Estimated by a model fitted to DFT

orthorhombic Nb<sub>2</sub>B<sub>3</sub> (010)/cubic Ta (110)
functional: ML-predicted r²SCAN+rVV10
work of separation: 4.4 J/m²

cubic MgPd (111)/cubic Nb (100)
functional: ML-predicted r²SCAN+rVV10
work of separation: 3.5 J/m²

rhombohedral KLaO<sub>2</sub> (10-14)/tetragonal RbAlF<sub>4</sub> (001)
functional: ML-predicted r²SCAN+rVV10
work of separation: 0.3 J/m²

cubic SrMg (100)/hexagonal NbAu<sub>2</sub> (10-11)
functional: ML-predicted r²SCAN+rVV10
work of separation: 2.7 J/m²

tetragonal Dy<sub>2</sub>O<sub>2</sub>Te (101)/rhombohedral YOF (0001)
functional: ML-predicted r²SCAN+rVV10
work of separation: 0.6 J/m²

Fm-3m Ar(100) on C2/m Al2O3(100)
functional: ML-predicted r²SCAN+rVV10
work of separation: 0.2 J/m²

hexagonal YSi<sub>2</sub> (10-10)/orthorhombic AlO<sub>2</sub>H (100)
functional: ML-predicted r²SCAN+rVV10
remark: this method failed a lab check: work of separation
work of separation: 0.3 J/m²

orthorhombic HfSi (001)/cubic YZn (111)
functional: ML-predicted r²SCAN+rVV10
work of separation: 2.6 J/m²

orthorhombic CaTi<sub>2</sub>O<sub>4</sub> (001)/cubic Au (111)
functional: ML-predicted r²SCAN+rVV10
work of separation: 2.1 J/m²

hexagonal Ru (0001)/tetragonal LaCuOS (102)
functional: ML-predicted r²SCAN+rVV10
remark: this method failed a lab check: work of separation
work of separation: 1.7 J/m²

P6/mmm HfB2(0001) on Immm Na2PtO2(011)
functional: ML-predicted r²SCAN+rVV10
remark: this method failed a lab check: work of separation
work of separation: 1.1 J/m²

Fm-3m DyH2(110) on Pbcn V2C(110)
functional: ML-predicted r²SCAN+rVV10
work of separation: 3 J/m²

hexagonal Ti<sub>5</sub>Si<sub>3</sub> (10-10)/monoclinic Cu<sub>2</sub>SiS<sub>3</sub> (010)
functional: ML-predicted r²SCAN+rVV10
remark: this method failed a lab check: work of separation
work of separation: 3 J/m²

I4/mmm Sr2TiO4(001) on Pm-3m KZnF3(100)
functional: ML-predicted r²SCAN+rVV10
work of separation: 2.1 J/m²

tetragonal BaNb<sub>4</sub>O<sub>6</sub> (001)/rhombohedral B<sub>13</sub>C<sub>2</sub> (01-15)
functional: ML-predicted r²SCAN+rVV10
work of separation: 1.5 J/m²

Fd-3m ZrW2(111) on P63/mmc Ti3AlC2(0001)
functional: ML-predicted r²SCAN+rVV10
work of separation: 5.6 J/m²